PtIn2/InP (100) stack by ML-r2SCAN => γ_int 0.94 J/m²